Estimates from a network trained on simulations for possibly hypothetical materials:

We ran ML-r2SCAN+rVV10 on glassy In-Sn-Ge-Y-O (cation ratio In:Sn:Ge:Y = 53:19:14:14) (remark: a learned potential made the glass) and found that its energy of formation ΔEf is -2.05 eV per atom. We ran ML-r2SCAN+rVV10 with HSE06 band edges on a Pb(100) (Fm-3m) contact on CaGa4O7(110) (C2/c) (remark: this method failed a lab check) and found that its Schottky barrier Φn is 0.99 eV. When the PtTe/monolayer PtTe2 contact is calculated with ML-r2SCAN+rVV10, the work per unit area to rigidly separate the interface is 0.45 J/m^2. When glassy La-Sr-Hf-O (cation ratio La:Sr:Hf = 63:19:18) is calculated with ML-r2SCAN+rVV10 (remark: a learned potential made the glass), the energy of formation ΔEf is -3.60 eV per atom. We ran ML-r²SCAN on Si(111) contacted by W2B, with segregated Pd and found that its interfacial energy is 1.22 J/m^2. When glassy silicon-tellurium-selenium (31 at.% Si, 49 at.% Te and 20 at.% Se) is calculated with ML-HSE (remark: a learned potential made the glass), the predicted bandgap without tail states is 2.00 eV. When CaLaPdCu (space group Amm2) is calculated with ML-r²SCAN, the heat of formation is -0.45 eV per atom. We ran ML-HSE on a cadmium tin phosphide(110) slab (space group I-42d) (from the bulk band edges) and found that its ionisation energy is 5.56 eV. We ran ML-r2SCAN+U and HSE06 on Na2V(SO4)F3 (space group P-1) and found that its static dielectric constant κ is 6.53. When glassy indium-germanium-selenium (25 at.% In, 39 at.% Ge and 36 at.% Se) is calculated with ML-r²SCAN (remark: a learned potential made the glass), the εs is 26.3. We ran ML-r2SCAN+rVV10 with HSE06 band edges on Zr-terminated CaZrO3(010) with a K(110) overlayer and found that its Schottky barrier Φn is 0.71 eV. When MgAu2GeSe4 (space group P2_1) is calculated with ML-HSE, the high-frequency dielectric constant is 6.43.